# Approximate values from a learned model for known or invented materials

Ag₃Pt₈SnVZn₃ (P-4m2) by ML-r²SCAN → resistivity at 300 K 15.5 μΩ cm
CaSe₃ (P-42₁m) by ML-HSE → predicted band gap 1.84 eV
AlPSe₄SiZn₂ (C222) by ML-r²SCAN → shear modulus 32.3 GPa
NaPb₂S₃ (Immm), (121)-oriented surface by ML-r²SCAN → surface energy 0.28 J/m²
glassy Hf₀.₆₇Ti₀.₁₇B₀.₁₆OxNy (N/(N+O) = 0.13) by ML-r2SCAN+rVV10 (remark: a learned potential made the glass) → Young's modulus 139 GPa
glassy Ge₂₈Se₂₉Sn₅Te₃₈ by ML-r2SCAN with HSE06's shift (remark: a learned potential made the glass; this method failed a lab check) → predicted Tauc gap 0.70 eV
R-3m Sr3P2O8(0001) on Pm-3m NiAl(110) by ML-r2SCAN+rVV10 (remark: this method failed a lab check) → work of separation 0.52 J/m²
glassy Zr₀.₅₂Ta₀.₂₅Ti₀.₁₆Si₀.₀₇O₂.₁₂₅ by ML-r2SCAN+rVV10 (remark: a learned potential made the glass) → Young's modulus 117 GPa
LiPd (10-10) (P-6m2)/SiO₂ (101) (P4₁2₁2) stack, fit 2 by ML-r2SCAN+rVV10 (remark: this method failed a lab check) → work of separation 2.60 J/m²
glassy Pt₅₉Se₉Te₃₂ by ML-r2SCAN+D3 (remark: a learned potential made the glass) → formation energy -0.93 eV/atom
CuF₄₈Sb₇Te₁₆ (P1) by ML-r2SCAN+rVV10 → energy of formation -1.95 eV per atom
Ba3Zn2O5 (Fmm2) by ML-r²SCAN → bulk modulus 83 GPa
F₇In₂Tl (Cmmm), (131)-oriented surface by ML-r2SCAN+rVV10 → surface energy 0.59 J/m²
Nb (110)–1L-GaTe interface by ML-r2SCAN+rVV10 with HSE06 band edges (remark: this method failed a lab check) → electron barrier 0.62 eV
LaRh₂/InGaP₂ (110) interface by ML-r2SCAN with HSE06 band edges (remark: this method failed a lab check) → electron barrier 0.78 eV
glassy Ga₀.₃W₀.₃Sn₀.₂₆Ge₀.₁₄O₂.₁₅ by ML-r2SCAN+rVV10 (remark: a learned potential made the glass) → density 5.58 g/cm³
Cu (100) (Fm-3m)/Y₂MoO₆ (100) (C2/c) interface by ML-r2SCAN+rVV10 with HSE06 band edges (remark: this method failed a lab check) → electron barrier 0.51 eV
glassy Ta₀.₅₆Ti₀.₃₆W₀.₀₈O₂.₃₆ by ML-r2SCAN with HSE06's shift (remark: a learned potential made the glass; this method failed a lab check) → predicted Tauc gap 4.21 eV
amorphous SiO₂/HfO₂ gate stack with 75% Be–25% U oxide dipole layer by ML-r²SCAN (remark: a learned potential made the glass; this method failed a lab check; the HfO2 is largely crystalline) → threshold shift 0.041 V
amorphous Ta55As45 oxide by ML-r²SCAN (remark: a learned potential made the glass) → formation energy -2.48 eV/atom
SrC2 (Cmcm) by ML-r²SCAN → electronic permittivity by r2SCAN 4.01
Gd₄Mo₃O₁₄W (P-1), (Gd_W + W_Gd) defect complex, charge: 0 by ML-r2SCAN+U → energy to exchange two nearby atoms 2.62 eV
glassy La₀.₄Hf₀.₂₅Al₀.₂₅Zr₀.₁O₁.₆₇₅ by ML-r2SCAN+rVV10 (remark: a learned potential made the glass) → density 6.35 g/cm³
P-4m2 InGaAs2(001) [zincblende (100)] on I-4 ZnAl2Se4(001), fit 2 by ML-r2SCAN+rVV10 (remark: this method failed a lab check) → work of separation 1.17 J/m²